Values estimated by a neural network.

ML-DFT (r2SCAN) run on RbLaZnTe3 in C2/m finished: shear modulus = 10.2 GPa